# Values estimated by a neural network for possibly hypothetical materials (not first-principles results)

When a Ga substitutional on Si (GaSi) in CuInSiS₄ [I4̄, no. 82] is calculated with ML-r²SCAN with HSE06 band edges (remark: further charges may be stable), the (-/0) CTL above the VBM is 0.61 eV.

When Ca₄SCl₆ [P6₃mc, no. 186] is calculated with ML-r²SCAN, the ε∞ is 3.23.

We ran ML-r²SCAN+rVV10 on Si₃N₄(101̄0) (P31c) on top of RuO₂(101) (P4₂/mnm) (remark: this method failed a lab check) and found that its ideal work of separation is 2.86 J m⁻².

When NiS(022̄1) (R3m) deposited on ZnTiO₃(0001) (R3̄) is calculated with ML-r²SCAN+rVV10 with HSE06 band edges (remark: this method failed a lab check), the electron barrier height is 2.54 eV.